1. Ti₂Sm₂O₅S₂ (I4/mmm, tetragonal), Ti-site vanadium: ML-r2SCAN with HSE06 band edges (remark: further charges may be stable; 4f levels left out) charge-state transition level (0/−) referenced to the VBM 1.18 eV
2. 1L WSSe (Se side down) contacted by Au(110): ML-r2SCAN+rVV10 with HSE06 band edges (remark: this method failed a lab check) barrier height Φ_Bn 0.90 eV
3. interface between Ni(001) and BaO(001): ML-r2SCAN+rVV10 with HSE06 band edges barrier height Φ_Bn 1.14 eV
4. Zn2RhH2 (I4/mmm), (001) surface: an ML model of the study of adsorption in HSE06 (starting from r2SCAN's structures) ΔE_N* (HSE06) 0.75 eV
5. β-(AlₓGa₁₋ₓ)₂O₃ (x = 0.125)/β-Ga₂O₃ heterojunction on β-Al₁.₂₅Ga₀.₇₅O₃(2̄01): an ML model of a dielectric-dependent hybrid + spin-orbit coupling (remark: this method failed a lab check) ΔE_v (β-Al₀.₂₅Ga₁.₇₅O₃ relative to β-Ga₂O₃) -0.03 eV
6. amorphous As-Se-S-Si (24 at.% Se, 24 at.% S and 9 at.% Si, balance As): ML-r2SCAN+D3 (remark: a learned potential made the glass) energy of formation per atom -0.14 eV/atom
7. amorphous lanthanum aluminum silicon oxide (La₀.₅₃Al₀.₃₄Si₀.₁₃O₁.₅₆₅): ML-r2SCAN meta-GGA (remark: a learned potential made the glass) estimated E_g including tail states 4.20 eV
8. Ra4SnBi (P4/mmm), neutral Sn vacancy, Sn-rich: ML-r2SCAN meta-GGA formation energy 2.31 eV
9. AgK₃S₂ (R3̄c, rhombohedral), (101̄1) surface plane: ML-r2SCAN+rVV10 valence band maximum below the vacuum level 3.17 eV
10. amorphous Al₃₁Bi₁₂.₆O₃₈.₃N₁₈: ML-r2SCAN+rVV10 (remark: a learned potential made the glass) ΔE_form -2.13 eV/atom
11. amorphous Se-Te-Ge (28 at.% Te and 7 at.% Ge, balance Se): ML-r2SCAN+D3 (remark: a learned potential made the glass) estimated electronic gap not counting tail states 1.26 eV
12. amorphous S92Mg8 oxynitride with 15% N: ML-r2SCAN+rVV10 (remark: a learned potential made the glass) material density 2.95 g/cm3
13. V₃LaCa₂O₉ (Cm, monoclinic): ML-r2SCAN+U valence-band hole effective mass 3.7 mₑ
14. 1L ZrNCl contacted by Ir(111): ML-r2SCAN+rVV10 with HSE06 band edges (remark: this method failed a lab check) barrier height Φ_Bn 0.53 eV
15. K4U3O10 (Cmmm), (100) surface: ML-r2SCAN+U surface energy per unit area 0.54 J/m2
16. InₓAl₁₋ₓAs (x = 0.0625)/Hg₀.₅₆₂₅Zn₀.₄₃₇₅S₀.₉₃₇₅Te₀.₀₆₂₅ heterojunction on GaAs(110): ML-HSE06 + spin-orbit coupling (remark: this method failed a lab check) ΔE_v (In₀.₀₆₂₅Al₀.₉₃₇₅As relative to Hg₀.₅₆₂₅Zn₀.₄₃₇₅S₀.₉₃₇₅Te₀.₀₆₂₅) 0.37 eV